Surrogate-model predictions

With ML-r²SCAN+rVV10, we obtain for Li₃PO₄(101) on SrHfO₃(010) a work of separation of 1.28 J/m².